K₃NbSe₄ in Pnma, #62
functional: ML-r²SCAN+rVV10
energy difference between the first and second conduction bands: 0.00 eV

CsRbRh10Se16 in P-1
functional: ML-r²SCAN
energy difference between the first and second conduction bands: 0.08 eV

GeO₅SrTi in C2/c, #15
functional: ML-r²SCAN
energy difference between the first and second conduction bands: 0.19 eV

Fr₂O₇Sc₄ in P2₁/c, #14
functional: ML-r²SCAN
energy difference between the first and second conduction bands: 0.26 eV

Ga₃Lu₃Nb₂O₁₄ in Cmcm, #63
functional: ML-r²SCAN
energy difference between the first and second conduction bands: 0.12 eV

Rb2SeBr6 in P4/mnc
functional: ML-r²SCAN+rVV10
energy difference between the first and second conduction bands: 0.30 eV

O₆PdSr₂Zr in Fm-3m, #225
functional: ML-r²SCAN
energy difference between the first and second conduction bands: 0.01 eV

HfNa₂S₆Y₂ in C2/m, #12
functional: ML-r²SCAN
energy difference between the first and second conduction bands: 0.28 eV